Estimates from a network trained on simulations for possibly hypothetical materials (not first-principles results)

According to ML-HSE06 on a learned potential's paths, diffusion of interstitial Ba in BaSiAs<sub>2</sub>S<sub>6</sub> (P2<sub>1</sub>/c, monoclinic) (ion charge: 1, path: the easiest) has a barrier height for migration of 0.9 eV.
At the ML-RPBE level, the (0 1 0) MnPb<sub>6</sub>Al<sub>5</sub> surface (Cmmm, orthorhombic) shows a RPBE ΔE<sub>ads</sub>(*S) of -0.7 eV.
At the ML-r²SCAN+rVV10 level, Cmcm YGe(001) on Ibam SiS2(010) (remark: this method failed a lab check) shows a work of separation W<sub>sep</sub> of 0.5 J/m^2.
According to ML-r²SCAN with HSE06 band edges, a N<sub>O</sub> center in NaNpTiO<sub>6</sub> (P-31c, trigonal) (remark: further charges may be stable) has a (1+/0) charge transition level above the VBM of 1.4 eV.
According to ML-r²SCAN with HSE06 band edges, a N<sub>S</sub> center in MgHgZn<sub>2</sub>S<sub>4</sub> (I-42m, tetragonal) (in the growth limit that most favours this defect) (remark: further charges may be stable) has a formation energy with the Fermi level at midgap of 3.4 eV.
At the ML-r²SCAN with HSE06's shift level, a-Se<sub>85</sub>Mg<sub>9</sub>Sn<sub>6</sub> (remark: a learned potential made the glass; this method failed a lab check) shows a predicted Tauc band gap of 1.4 eV.
According to ML-r²SCAN, Ba<sub>2</sub>ScCo<sub>7</sub>P<sub>3</sub> (I-4m2, tetragonal) has a resistivity ρ at 300 K of 55 μΩ cm.
According to ML-r²SCAN, TaV<sub>2</sub> in contact with 3C-SiC(110) has a specific interface energy γ<sub>i</sub> of 1.4 J/m^2.
According to ML-r²SCAN+rVV10, C<sub>21</sub>H<sub>16</sub>O<sub>3</sub> (P2<sub>1</sub>, monoclinic) has a formation energy per atom of -0.1 eV/atom.
According to ML-r²SCAN+rVV10, tungsten(110)/scheelite-structured strontium molybdate (112) (remark: this method failed a lab check) has a work of separation W<sub>sep</sub> of 1.3 J/m^2.
At the ML model of the study of a defect (r²SCAN, against HSE06's band edges, with one trapped carrier's self-interaction removed) level, a Sc<sub>Mg</sub> center in MgS (Fm-3m, cubic) (remark: further charges may be stable) shows a defect formation enthalpy at mid-gap E<sub>F</sub> under the growth conditions most favourable to the defect of -0.7 eV.
According to ML-r²SCAN, Gd<sub>3</sub>CoGaS<sub>7</sub> (P6<sub>3</sub>, hexagonal) has a formation energy per atom of -1.7 eV/atom.